ML estimates for known or invented materials

ML-r²SCAN+rVV10 predicts that the (210) surface plane of Pd-Pt-Cr-Al compound Pd₇PtCr₂Al₂ (Pm) has a γ_surf of 2.05 J m⁻².
ML-r²SCAN with hybrid band edges predicts that 4H-SiC covered by a-Nb₀.₆Er₀.₄O₂.₁ (remark: a learned potential made the glass; this method failed a lab check; 4f levels left out) has an electron barrier height of -0.26 eV.
ML-DFT (r2SCAN) gives Ag₂MnGeS₄ (I-42m) an orientation-averaged linear expansion coefficient α(300 K) of 6.5 ×10⁻⁶ K⁻¹.
ML-r²SCAN+rVV10 gives a dilute Al impurity in Bi (bismuth) (R-3m) a heat of solution with respect to the pure elemental solute of 0.83 eV.
ML-r²SCAN+rVV10 predicts that RbK3Tl4F8 (R-3m) has an estimated E_gap of 3.72 eV.
ML-DFT (r2SCAN) gives the nickel platinum phosphide NiPt₅P (P4/mmm) a bulk modulus K of 239 GPa.
ML-DFT (r2SCAN) gives BaMn2As2 (I4/mmm) an optical dielectric constant calculated with r2SCAN of 11.1.
ML-DFT (r2SCAN) gives largely disordered Tl3Ti on amorphous HfO2 with 4.5 O/nm² between them (remark: a learned potential made the glass) a W_sep (unrelaxed) of 2.69 J m⁻².